Output of a DFT surrogate for known or invented materials (not simulated directly):

hexagonal GaSe (P-6m2, #187), Al_Se center, in the growth that favours it most | ML-r²SCAN+rVV10 with HSE06 band edges (remark: further charges may be stable) | defect formation energy at mid-gap: 2.28 eV
Mg(0001) on Al2O3(0001) (corundum structure) | ML-r²SCAN+rVV10 (remark: this method failed a lab check) | ideal work of separation: 1.01 J/m²